Output of a DFT surrogate for real and hypothetical materials (not first-principles results).

1. La2Pt4AlSi3 (P-4m2), (112) surface: ML-r2SCAN surface energy 1.25 J/m²
2. V3Hf3Ge (Pmm2), (001) facet: ML-r²SCAN+rVV10 surface energy 2.08 J/m²
3. VMn3 (P63/mmc), (10-12) surface: ML-r2SCAN surface energy 2.05 J/m²
4. PdCdV (F-43m), (111) surface: ML-r2SCAN surface energy 1.20 J/m²
5. Pd3Rh3Al2 (P4/mmm), (111) surface: ML-r2SCAN surface energy 1.97 J/m²
6. Au5Ag6Mg (C2/m), (110) facet: ML-r2SCAN surface energy 1.03 J/m²
7. W9Zn4Y10O46 (Imm2), (101) facet: ML-r²SCAN+rVV10 surface energy 1.09 J/m²
8. Sn2Pb2Ca3SrPo6Se2 (Fmmm), (100) facet: ML-r2SCAN surface energy 0.27 J/m²
9. Ga5Pd2Sc (Immm), (011) facet: ML-r2SCAN surface energy 1.01 J/m²
10. Be3CaO4 (Pmn21), (010) facet: ML-r2SCAN surface energy 0.98 J/m²
11. Bi3Sr2 (Immm), (101) facet: ML-r²SCAN+rVV10 surface energy 0.54 J/m²
12. SnRa2 (Fm-3m), (331) facet: ML-r2SCAN surface energy 0.39 J/m²
13. Ru2FeO6 (P42/mnm), (001) facet: ML-r2SCAN surface energy 1.60 J/m²
14. BeNa2SiS4 (I-4), (102) facet: ML-r2SCAN surface energy 0.45 J/m²
15. Al3PdTh2 (P63/mmc), (10-11) facet: ML-r2SCAN surface energy 1.43 J/m²
16. Sc2Fe3Zn (Cmcm), (110) surface: ML-r2SCAN surface energy 1.79 J/m²
17. K2AuGa (R3m), (0001) surface: ML-r²SCAN+rVV10 surface energy 0.15 J/m²
18. TlCu2SiS2Ta3 (P-4), (110) facet: ML-r2SCAN surface energy 0.94 J/m²
19. CsMnBr3 (P63/mmc), (10-12) surface: ML-r²SCAN+U+rVV10 surface energy 0.28 J/m²
20. CuMg2Ge (P21/m), (20-1) facet: ML-r2SCAN surface energy 0.84 J/m²
21. Sc6SbP2S3 (C2/m), (20-1) facet: ML-r²SCAN+D4 surface energy 0.81 J/m²
22. In2PtPd3Te6 (P-3m1), (0001) facet: ML-r2SCAN surface energy 0.25 J/m²
23. BeW2 (I4/mcm), (310) facet: ML-r2SCAN surface energy 3.62 J/m²
24. TaLiSe5 (P21/m), (100) facet: ML-r²SCAN+rVV10 surface energy 0.21 J/m²
25. Si2CP (I41/amd), (100) facet: ML-r2SCAN surface energy 1.14 J/m²
26. LuSeF (Pmmn), (001) surface: ML-r²SCAN+D4 surface energy 0.34 J/m²
27. Hf10AlZn11B3Pb3 (Pm-3m), (310) surface: ML-r²SCAN+rVV10 surface energy 1.87 J/m²
28. VInO4 (P2/c), (11-1) facet: ML-r²SCAN+rVV10 surface energy 0.96 J/m²
29. K3La(AsO4)2 (P21), (001) surface: ML-r2SCAN surface energy 0.47 J/m²
30. Ga6Ni6Ca (Immm), (010) facet: ML-PBEsol surface energy 1.47 J/m²
31. BaMg4Si3 (P4/mmm), (101) surface: ML-r2SCAN surface energy 0.86 J/m²
32. AgAlSnS4 (Imma), (121) surface: ML-r²SCAN+rVV10 surface energy 0.62 J/m²